ML estimates for real and hypothetical materials.

Compound & Symmetry & Functional & Bulk elastic modulus [GPa] \\
\hline
triclinic Pt12AlAs8Sb3Au12 & P1 & ML-r2SCAN+rVV10 & 143 \\
monoclinic Zr6BeP3C8 & Pm & ML-r2SCAN+rVV10 & 195 \\
hexagonal titanium molybdenum arsenide TiMoAs & P-62m & ML-r²SCAN & 196 \\
Ca12Te3PdSe11 & Fdd2 & ML-r2SCAN+rVV10 & 46.7 \\
monoclinic Lu2Si2O7 & P21/c & ML-r²SCAN & 150 \\
rhombohedral TiP2Co4 & R-3m & ML-r²SCAN & 217 \\
triclinic Al-Cu-Ag-Au compound AlCu6Ag3Au2 & P1 & ML-r²SCAN & 138 \\
hexagonal Nd3MoO6(HoO3) & P63 & ML-r²SCAN & 128 \\